Estimates, from a fitted model

Columns: ML-estimated enthalpy of formation [eV/atom]; ML-estimated volume per atom [Å³]
Br$_5$Pu, -1.33, 34
Sn$_5$Th$_6$, -0.70, 29
UInCo$_4$, -0.17, 14.3
NpNi, -0.22, 18.5
HfTh$_2$, -0.12, 30
PoSe, -0.07, 31
Th$_7$N$_3$, -1.06, 23
U$_2$WO$_8$, -2.99, 15.0